{"formula": "PtS2 monolayer/Nb2CS2", "xc": "ML-r2SCAN+rVV10", "unrelaxed work of separation W_sep [J m-2]": 0.29}
{"formula": "BaMoO3 (100) on CuInTe2 (103)", "xc": "ML-r2SCAN+rVV10", "remark": "this method failed a lab check", "interfacial work of separation [J m-2]": 0.95}
{"formula": "amorphous Zn0.47Hf0.26Mg0.22In0.05O1.28", "xc": "ML-r2SCAN+rVV10", "remark": "a learned potential made the glass", "Young's modulus E [GPa]": 113}
{"formula": "Ca2(O2)Br3", "sg": "C2/m, No. 12", "xc": "ML-r2SCAN+rVV10", "ΔHf [eV atom⁻¹]": -2.03}
{"formula": "intermetallic Ag2ZnIn2Sn", "sg": "R3m, No. 160", "xc": "ML-r2SCAN+rVV10", "ΔHf [eV atom⁻¹]": 0.04}
{"formula": "hafnium antimonide Hf2Sb", "sg": "I4/mmm, No. 139", "case": "(001) surface", "xc": "ML-r2SCAN", "E_vac − EF [eV]": 3.32}
{"formula": "gadolinium nickel oxide GdNiO3", "sg": "R-3c, No. 167", "xc": "ML-r2SCAN+U", "K0 [GPa]": 189}
{"formula": "intermetallic ScZn2In(010) surface", "sg": "Cmcm, No. 63", "xc": "ML-r2SCAN+rVV10", "specific surface energy [J m-2]": 1.17}